Compound; Symmetry; Case; Theory; Remark; Result
AlO4Ta; #13; -; ML-GW (G0W0 from r2SCAN); -; estimated band gap 6.11 eV
Mg5Ta4Te15; #164; -; ML-DFT (r2SCAN); -; mean linear thermal expansion at 300 K 16.4 ppm/K
amorphous Zr-Hf-Si-O (cation ratio Zr:Hf:Si = 41:32:27); -; -; ML-DFT (r2SCAN); a learned potential made the glass; static dielectric constant 15.1
Sr3TeO4Br2; Amm2; neutral Br vacancy, Br-rich; ML-DFT (r2SCAN); -; formation energy 4.04 eV
amorphous Ge62Zn23W15 oxide; -; -; ML-r2SCAN+rVV10; a learned potential made the glass; formation energy -1.79 eV/atom
GaAs0.6875P0.3125/In0.0625Al0.9375As heterojunction, coherently strained to (001)-oriented InP; -; -; ML-HSE06 + SOC; this method failed a lab check; hole barrier from the first layer into the second 0.50 eV
Cs2ErMgS5Se4Te3; #2; temp. 300 K; ML-r2SCAN+rVV10; -; isotopically pure lattice thermal conductivity 0.54 W/(m K)
Ta2Sb2AsPH2O16; C2/c; -; ML-DFT (r2SCAN); -; mean lattice thermal conductivity with one isotope of each element at 300 K by the Boltzmann equation in r2SCAN 2.45 W/(m K)